Calculated results with some random noise added

formula; symmetry; system; theory; remark; pair binding energy (neutral defects, positive = bound) [eV]
monoclinic HfO2; P21/c; La on Hf's site next to Mg on Hf's site; approximate HSE; the host may rearrange around La_Hf–Mg_Hf(0); 1.42